Rough figures, taken from calculations and perturbed at random.

For a system consisting of the V_Zr–H_i center in HfZrO4 (HZO) (#7, alloy with ordered site occupancy) (remark: the host may rearrange around v_Zr–H_i(+1); the host may rearrange around v_Zr–H_i(0)), the approximate HSE06 transition level below conduction band (+1/0) is 4.2 eV.
As for the 2D heterostructure PtTeS/SnS2 (remark: this method failed a lab check: barrier for holes), the hole barrier from the lower sheet into the upper with approximate r2SCAN+rVV10 with HSE06 band edges comes out at -0.68 eV.
What does approximate r2SCAN give for the transition level above valence band (0/-1) of Re on W's site in 2H-WS2 (P63/mmc) (remark: the donor level of Re_W is probably too deep)? about 1.2 eV.
This section concerns the interface of AlGaP (31.25% Al) with InGaP (31.25% In), strained to AlP0.9375Sb0.0625 (001), whose electron barrier from the first layer into the second in approximate HSE06 + spin-orbit coupling is 0.30 eV.
We report the approximate HSE06 segregation energy (from the interior of Ge) for the Ge/Si0.25Ge0.75(001) heterojunction with an interfacial Ge or Si atom replaced by Te (1.59×10¹⁴ cm⁻²) (remark: the alloy is an ordered stand-in) as about -0.06 eV.
We report the approximate r2SCAN+rVV10 with HSE06 band edges hole barrier from the lower sheet into the upper for the 2D heterostructure TiNBr/In2Se3-tet (remark: unreliable, as it has next to no gap; this method failed a lab check: barrier for holes) as about 1.27 eV.
Note that the approximate PBE0 binding energy (positive if they attract) (Sn_Hf(0) + F_i(-1) → Sn_Hf–F_i(-1)) for the Sn_Hf–F_i center in monoclinic hafnium dioxide (remark: Sn_Hf–F_i can rearrange into a lower defect; F_i can rearrange into a lower defect) is -0.23 eV.
For F hopping between interstitial positions in rhombohedral lanthanum aluminum oxide (q = -1), approximate r2SCAN gives the migration barrier (in all three dimensions) as 0.34 eV.
In approximate r2SCAN, the activation energy of diffusion associated with V_Ni-mediated Cu_Ni diffusion in Ni (nickel) is about 2.93 eV.
Based on approximate HSE06, the transition level above valence band (-1/-2) for the C_As–V_As center in c-boron arsenide (remark: C_As–v_As(-1) can rearrange into a lower defect; C_As–v_As(-2) can rearrange into a lower defect; at or just beyond a band edge in HSE06) is estimated at 1.9 eV.
We consider V_Ti-mediated Pd_Ti diffusion in rock-salt titanium monocarbide (remark: The search reached its limit of time before it had tried every likely hop, so a lower path is likelier than usual; The C atoms round a vacancy of Ti can bond to each other in many ways, of which a search meets only some), for which the approximate r2SCAN migration barrier (in all three dimensions) is about 6.22 eV.
Note that the approximate HSE06 top of the highest hop in which the guest moves for B migration by the vacancy mechanism in Si (Fd-3m, diamond-cubic, on Si's site, paired with a vacancy of Si, charge 0, unpaired electrons: 1) is 2.5 eV.
For the Al_Ge–Ga_Ge center in Ge (germanium) (remark: Al_Ge–Ga_Ge(0) may not be converged), approximate HSE06 gives the binding energy (positive if they attract) (between neutral defects) as about -0.11 eV.
We consider Pb in place of Ge or Si at the interface of Si0.5Ge0.5 on Si(111) (1.95×10¹⁴ per cm²) (remark: the alloy is an ordered stand-in), for which the approximate r2SCAN partition energy (inside Si0.5Ge0.5 less inside Si) is about -0.1 eV.
[approximate HSE06] The transition level below conduction band (+2/-1) for the N_O–Ti_Zr center in monoclinic zirconium oxide is about 3.42 eV.
For Be in place of Ge at the interface of GaAs on Ge(110) (1.46×10¹⁴ per cm²), the segregation energy (from the interior of Ge) at the approximate r2SCAN level of theory is -0.09 eV.
Density functional theory with approximate HSE06 puts the metastable transition level below conduction band (-1/-2) for the Sc_Hf–Y_Hf center in m-hafnium dioxide at 5.34 eV.
